At the ML-r²SCAN+rVV10 with HSE06 band edges level, monolayer GeS on ZrC(100) (remark: this method failed a lab check) shows an n-type Schottky barrier of 1.21 eV. At the ML-DFT (r2SCAN) level, the (10-11) surface of Cd6Mg2ScO9 (space group P-31m) shows a γ_surf of 0.80 J/m^2. At the ML-DFT (r2SCAN) level, a V_Y (q = 0) center in monoclinic La₆Y₄CuGe₉Pd₁₃ (space group Cm) (Y-rich) shows a ΔEf of 3.66 eV. At the ML-DFT (r2SCAN) level, Ce2ThB6C3 (space group Pc) shows a B0 of 153 GPa. At the ML-r²SCAN+rVV10 level, 53.3SiO₂-38TiO₂-8.7B₂O₃ glass (mol%) (remark: a learned potential made the glass) shows a formation energy per atom of -2.98 eV atom⁻¹. According to ML-DFT (r2SCAN), a solid solution of hydrogen in tungsten at a temperature of 450 K has a GB segregation free energy of -1.46 eV. At the ML-DFT (r2SCAN) level, 61SiO₂-22Al₂O₃-17.1MgO glass (mol%) (remark: a learned potential made the glass) shows a low-frequency dielectric constant of 5.99. According to ML-r²SCAN+rVV10 with HSE06 band edges, Pbca ZnSb(010) on P42/mmc PtSe(101) has a valence band offset Ev(ZnSb) − Ev(PtSe) of 0.51 eV.